# Machine-learning estimates

Calculations on hexagonal YRhIn intermetallic [No. 189] with ML-r2SCAN meta-GGA yield a Young's modulus of 84 GPa.